Formula & Symmetry & Case & Functional & Remark & Result \\
\hline
K$_{2}$SnSe$_{2}$ & No. 14 & Rb$_{Sn}$ center & an ML model of the study of a defect (r²SCAN+rVV10, against HSE06's band edges, with one trapped carrier's self-interaction removed) & further charges may be stable & defect's formation energy in mid-gap, under the growth that favours it 0.84 eV \\
Cu$_{2}$O(110) with a CaZrO$_{3}$(001) overlayer & - & - & ML-r²SCAN+rVV10 with HSE06 band edges & - & valence offset (film less substrate) -2.55 eV \\
bilayer BiBr3 & - & - & ML-r²SCAN+rVV10 & this method failed a lab check & work of separation 0.179 J/m² \\
Ti$_{4}$NiBe$_{3}$(211) & No. 229 & - & ML-DFT (PBEsol) & - & surface energy 2.48 J/m² \\
K2SnF6 & P-3m1 & interstitial Sn, in the growth that favours it most & ML-r²SCAN with HSE06 band edges & further charges may be stable & formation energy with Fermi level in mid gap 1.00 eV \\
Ga$_{0.2}$As$_{0.18}$Te$_{0.49}$Se$_{0.13}$ glass & - & - & ML-r²SCAN+D3 & a learned potential made the glass & formation energy -0.12 eV/atom \\
Sc$_{5}$GaSb$_{2}$ & No. 140 & - & ML-DFT (r2SCAN) & - & energy of formation -0.84 eV per atom \\
SbVO3 & R-3 & (20-25) surface, from the bulk band edges & ML-DFT (r2SCAN) & - & ionization potential 4.50 eV \\
Ca$_{2}$Pd$_{2}$Ge(010) & No. 43 & - & ML-DFT (r2SCAN) & - & work function 3.21 eV \\
Mn2CoGa3 & P4/mmm & (103) surface & ML-DFT (r2SCAN) & - & work function 4.56 eV \\
YHfO$_{2}$ & No. 166 & - & ML-hybrid DFT (HSE06) & - & predicted band gap 0.00 eV \\
Cs$_{2}$HgBr$_{4}$ (cesium tetrabromomercurate) & No. 14 & - & ML-r²SCAN+rVV10 & - & predicted band gap 2.92 eV \\
rhombohedral scandium fluoride & No. 167 & - & ML-DFT (r2SCAN) & - & mean linear thermal expansion at 300 K 19.3 ppm/K \\
Sr$_{4}$Pd$_{3}$Ge(010) & No. 25 & - & ML-DFT (r2SCAN) & - & surface energy 0.53 J/m² \\
Li$_{2}$CaZnP$_{2}$ & No. 15 & - & ML-SCAN & - & energy of formation -0.94 eV per atom \\
Zn(10$\bar{1}$0)–ZrSe$_{3}$ monolayer interface & - & - & ML-r²SCAN+rVV10 & - & unrelaxed work of separation 0.66 J/m² \\
Pd host with N solute at T = 850 K & - & - & ML-DFT (r2SCAN) & - & free energy of segregation to grain boundaries -0.32 eV \\
Na2BiSbS4 & P21/m & - & ML-DFT (r2SCAN) & - & electronic permittivity 7.85 \\
Y$_{8}$MnNi$_{7}$Bi$_{8}$(110) & No. 216 & - & ML-DFT (r2SCAN) & - & surface energy 1.15 J/m² \\
Cu$_{2}$SiSe$_{3}$ & No. 44 & - & ML-DFT (r2SCAN) & - & energy of formation -0.34 eV per atom \\
CuInS$_{2}$(101)/monoclinic BiVO$_{4}$(11$\bar{1}$) junction & - & - & ML-r²SCAN+rVV10 & this method failed a lab check & work of separation 0.62 J/m² \\
Ga$_{0.1}$As$_{0.52}$Se$_{0.13}$S$_{0.25}$ glass & - & - & ML-r²SCAN+D3 & a learned potential made the glass & formation energy -0.12 eV/atom \\
HfTi$_{2}$Ni$_{6}$Sn$_{2}$Ge & No. 111 & - & ML-DFT (r2SCAN) & - & predicted band gap 0.00 eV \\
AgIn$_{3}$As$_{2}$Te$_{2}$ & No. 115 & O$_{i}$ center & an ML model of the study of a defect (r²SCAN+rVV10, against HSE06's band edges) & further charges may be stable & defect's formation energy in mid-gap, under the growth that favours it 1.73 eV \\